Calculated results with some random noise added

{"formula": "monoclinic HfO2", "case": "O self-interstitial neighboring a Zr-on-Hf substitution (O_i–Zr_Hf)", "xc": "approximate HSE06", "binding energy (neutral pair from neutral constituents, energy cost of separating the pair) [eV]": -0.22}